## S1 Se1 in #87
ML-r2SCAN+rVV10 shifted to the HSE06 gap results
estimated onset above band gap: 0.30 eV

## Bi3 Se6 Y1 in #11
ML-r2SCAN shifted to the HSE06 gap with spin–orbit coupling results
estimated onset above band gap: 0.16 eV

## Br6 Cs2 K3 Rb1 in #12
ML-r2SCAN+rVV10 shifted to the HSE06 gap results
estimated onset above band gap: 0.04 eV

## Al2 B1 Ca2 O16 Si4 Zn1 in #2
ML-r2SCAN+U shifted to the HSE06 gap results
estimated onset above band gap: 0.06 eV

## F4 Ga3 I20 In15 Np1 Rb2 in #139
ML-r2SCAN+rVV10 shifted to the HSE06 gap results
estimated onset above band gap: 0.22 eV

## As6 Cr1 O24 Ti5 in #1
ML-r2SCAN+U shifted to the HSE06 gap results
estimated onset above band gap: 0.02 eV

## BaSrGaGeAs in P21/m
ML-r2SCAN+rVV10 shifted to the HSE06 gap results
estimated onset above band gap: 0.42 eV

## Bi2 O1 Sr4 in #139
ML-r2SCAN shifted to the HSE06 gap with spin–orbit coupling results
estimated onset above band gap: 0.15 eV

## B2 Cu5 O10 Ti1 in #14
ML-r2SCAN shifted to the HSE06 gap results
estimated onset above band gap: 0.11 eV

## Ca1 O6 Ti1 W1 in #163
ML-r2SCAN shifted to the HSE06 gap results
estimated onset above band gap: 0.10 eV

## Bi1 Cl6 Pb1 Tl1 in #163
ML-r2SCAN+rVV10 shifted to the HSE06 gap results
estimated onset above band gap: 0.14 eV

## F5 O15 S2 Se3 Y5 in #14
ML-r2SCAN shifted to the HSE06 gap results
estimated onset above band gap: 0.08 eV

## TlSiF6 in P-1
ML-r2SCAN shifted to the HSE06 gap results
estimated onset above band gap: 0.15 eV

## La1 Lu1 S6 Y2 in #146
ML-r2SCAN+rVV10 shifted to the HSE06 gap results
estimated onset above band gap: 0.18 eV

## CrTi5(VO4)6 in P1
ML-r2SCAN+U shifted to the HSE06 gap results
estimated onset above band gap: 0.06 eV

## Ga2 Ge1 S24 V12 in #44
ML-r2SCAN shifted to the HSE06 gap results
estimated onset above band gap: 0.06 eV